Approximate values: calculated results with some random noise added.

If you need the complex binding energy ($\mathrm{Si_{C}}^{0}$ + $\mathrm{Sn_{C}}^{0}$ + h⁺ -> ($\mathrm{Si_{C}}$–$\mathrm{Sn_{C}}$)$^{+1}$, isolated defects minus complex) for $\mathrm{Si_{C}}$-$\mathrm{Sn_{C}}$ in C (Fd$\bar{3}$m), approximate HSE06 gives -2.15 eV.
For $\mathrm{B_{Mg}}$-$\mathrm{Ti_{Mg}}$ in Mg1 O1 (Fm$\bar{3}$m) (remark: B_Mg–Ti_Mg can rearrange into a lower defect), the approximate r2SCAN complex binding energy ($\mathrm{B_{Mg}}^{+1}$ + $\mathrm{Ti_{Mg}}^{+2}$ -> ($\mathrm{B_{Mg}}$–$\mathrm{Ti_{Mg}}$)$^{+3}$, isolated defects minus complex) is 0.1 eV.
As for migration of the Co interstitial in zinc-blende CdTe (1+ charge state, unpaired electrons: 2) (remark: The search reached its limit of time before it had tried every likely hop, so a lower path is likelier than usual), the migration barrier for 3D diffusion with approximate r2SCAN comes out at 0.61 eV.
The dopant energy at the interface relative to that in bulk InP obtained with approximate r2SCAN for the Sc-for-Ga or Sc-for-In substitution at the heterointerface of In$_{0.5}$Ga$_{0.5}$As on (001)-oriented InP (1.43×10¹⁴ atoms/cm²) is about 0.0 eV.
With the approximate r2SCAN+rVV10 with HSE06 band edges functional, the valence band lineup (HfS$_{3}$ measured from GaTe) for 1L-GaTe/1L-HfS$_{3}$ (remark: this method failed a lab check: barrier for holes) works out to about -1.5 eV.
The approximate HSE06 functional places the dopant energy at the interface relative to that in bulk GaAs for N in place of As at the interface of In0.25Ga0.75As on GaAs(001) (1.56×10¹⁴ per cm²) at about -0.1 eV.
For the GaAs/AlGaAs (87.5% Al) interface, pseudomorphic on GaAs(001), the valence band lineup (GaAs measured from Al$_{0.875}$Ga$_{0.125}$As) expected from approximate HSE06 + SOC is 0.57 eV.
The predicted partitioning energy (bulk Ge minus bulk Si) for Bi replacing Ge or Si at the interface between Ge and the Si(111) substrate (1.95×10¹⁴ atoms/cm²), using approximate HSE06, is 0.1 eV.
In the approximate r2SCAN+rVV10 with HSE06 band edges description of I4/mmm HfH2(101) on P41212 TeO2(101) (remark: this method failed a lab check: a barrier's change between two metals on one substrate), the p-type barrier height is 2.70 eV.
With approximate r2SCAN (VASP, relaxed), the ΔSBH for electrons for the C-on-Si substitution with 5 Ti and 4 Si neighbours in the film of the a-Ti$_{0.33}$Si$_{0.67}$-on-Si contact (site 13, sample 4) is -0.17 eV.
In the approximate LDA (VASP, on a learned potential's structure, mesh ang: 32) description of a 2-fold supercell of the Σ11(113) grain boundary in copper with sulfur replacing the host atom at the most spacious site, the grain boundary segregation energy per defect is -0.1 eV.
The E(Ga site, 1st atomic layer of GaN) − E(main interface site) for Zn in place of Al or Ga at the interface of Al0.25Ga0.75N on GaN(0001) (2.85×10¹⁴ per cm²), according to approximate r2SCAN, is about 0.02 eV.
Turning to the interface of Ge on Si(001), the approximate HSE06 valence band lineup (Ge measured from Si) amounts to about 0.84 eV.
Within approximate HSE06 + SOC, the impurity segregation energy from the bulk for substitutional S on Si site 2 of plane 3, with 4 Si nearest neighbors, in sample 4 of an amorphous Ni$_{0.50}$Si$_{0.50}$ contact to Si comes to -1.77 eV.
For the complex binding energy (neutral defects, isolated defects minus complex) of $\mathrm{Ti_{Hf}}$-$\mathrm{H_{i}}$ in ordered Hf$_{0.5}$Zr$_{0.5}$O$_{2}$ (Pc, ordered alloy), approximate HSE06 yields 2.2 eV.
The migration barrier for 3D diffusion obtained with approximate r2SCAN for B migration by the vacancy mechanism in C (Fd-3m, diamond-cubic, on C's site, paired with a vacancy of C, charge -1, unpaired electrons: 2) is 4.12 eV.
The migration barrier for 3D diffusion that approximate r2SCAN assigns to Mg migration by the vacancy mechanism in In2O3 (Ia-3, bixbyite, on In's site, paired with a vacancy of In, charge -4) (remark: The guest and the vacancy have formal charges of one sign, so they may repel, and be kept together only by the definition) is 1.65 eV.
In this work, the dopant segregation energy (interface minus Si bulk) for P in place of Ge or Si at the interface of Si0.5Ge0.5 on Si(110) (0.6×10¹⁴ per cm²) (remark: the alloy is an ordered stand-in) at the approximate r2SCAN level is 0.0 eV.
